# Values estimated by a neural network for materials that may not exist

ML-r²SCAN run on CdZnTe2(001) covered by CoSi finished: interfacial energy γ = 1.83 J m⁻²
ML-r²SCAN run on TaRu on H-terminated diamond(110) finished: interfacial energy γ = 1.12 J m⁻²
ML-r²SCAN run on Ru2Si on ZnS(001) finished: interfacial energy γ = 1.40 J m⁻²
ML-r²SCAN run on BAs(001) covered by NiAs finished: interfacial energy γ = 0.92 J m⁻²
ML-r²SCAN run on diamond(111) covered by PdIn finished: interfacial energy γ = 4.13 J m⁻²
ML-r²SCAN run on BeTe(001) covered by Ta3Sn finished: interfacial energy γ = 1.07 J m⁻²
ML-r²SCAN run on GaN(0001) covered by Co finished: interfacial energy γ = 2.78 J m⁻²
ML-r²SCAN run on Cd2SeTe(001) covered by TiCu finished: interfacial energy γ = -0.17 J m⁻²
ML-r²SCAN run on Si(111) covered by Nb4N5 finished: interfacial energy γ = 1.36 J m⁻²
ML-r²SCAN run on ZnS(110) covered by NbPtSi finished: interfacial energy γ = 1.40 J m⁻²
ML-r²SCAN run on SiGe(110) covered by YNi3 finished: interfacial energy γ = -0.37 J m⁻²
ML-r²SCAN run on In2AsP(110) covered by PdH finished: interfacial energy γ = -0.13 J m⁻²